Surrogate-model predictions for known or invented materials

[ML-r2SCAN+rVV10] 1T-TaS2/phosphorene monolayer: unrelaxed work of separation = 0.31 J/m²
[ML-r²SCAN] amorphous As75Mg22Ti3 oxynitride with 5% N (remark: a learned potential made the glass): formation energy = -2.05 eV/atom
[an ML model of a dielectric-dependent hybrid + spin-orbit coupling] KTa0.25Sb0.75O3–LaAl0.75Sc0.25O3 heterointerface, pseudomorphic on NaSbO3(001) (remark: this method failed a lab check): hole barrier from the first layer into the second = -0.81 eV
[ML-r2SCAN+U] CsYCr2O8 in P-3m1: estimated band gap = 2.99 eV